# Neural-network predictions for materials that may not exist (not first-principles results)

Calculations on LaVO4 (I41/amd) with ML-DD-r2SCANH with spin-orbit coupling yield a DD-r²SCANH direct–fundamental gap difference E_g,dir − E_g of 0.02 eV.

Calculations on ZnSeO4 (Pnma) with ML-DD-r2SCANH with spin-orbit coupling yield a DD-r²SCANH direct–fundamental gap difference E_g,dir − E_g of 0.01 eV.